Estimated by a model fitted to DFT

PtCoO2(0001)/ZrSe2(0001) interface
functional: ML-r2SCAN+rVV10
remark: this method failed a lab check: work of separation
work of separation: 2.42 J/m²

NaScO2(10-14)/TaRuSb(110) interface
functional: ML-r2SCAN+rVV10
work of separation: 1.05 J/m²

Co2B(110)/TiAl3(101) interface
functional: ML-r2SCAN+rVV10
work of separation: 4.75 J/m²

ScPd3(100)/Bi2MoO6(100) interface
functional: ML-r2SCAN+rVV10
remark: this method failed a lab check: work of separation
work of separation: 2 J/m²

NbB(010)/PrBr3(11-20) interface
functional: ML-r2SCAN+rVV10
remark: this method failed a lab check: work of separation
work of separation: 0.92 J/m²

Fm-3m Rh(100) on F-43m InP(111)B
functional: ML-r2SCAN+rVV10
remark: this method failed a lab check: work of separation
work of separation: 3.94 J/m²

F-43m AlSb(110) on Fm-3m BaF2(110)
functional: ML-r2SCAN+rVV10
work of separation: 0.95 J/m²

Pm-3m TiRe(111) on Pm-3m Ti3AlC(111)
functional: ML-r2SCAN+rVV10
work of separation: 5.07 J/m²

LaMg(111)/Pt(111) interface
functional: ML-r2SCAN+rVV10
work of separation: 4.18 J/m²

Fm-3m Mg2Ge(110) on I-42d CuInTe2(110)
functional: ML-r2SCAN+rVV10
work of separation: 1.39 J/m²

Nb(100)/Ba2ZrO4(001) interface
functional: ML-r2SCAN+rVV10
remark: this method failed a lab check: work of separation
work of separation: 1.27 J/m²

Fm-3m SrSe(100) on Pna21 CdP2(010)
functional: ML-r2SCAN+rVV10
work of separation: 0.47 J/m²

R-3m PtCoO2(01-12) on R-3m CuCrO2(01-12)
functional: ML-r2SCAN+rVV10
remark: this method failed a lab check: work of separation
work of separation: 2.81 J/m²

PtCoO2(11-20)/NbAs2(001) interface
functional: ML-r2SCAN+rVV10
work of separation: 3.28 J/m²

MgO(100)/YCuO2(11-22) interface
functional: ML-r2SCAN+rVV10
work of separation: 1.1 J/m²

Yb(110)/ScGe(010) interface
functional: ML-r2SCAN+rVV10
work of separation: 1.54 J/m²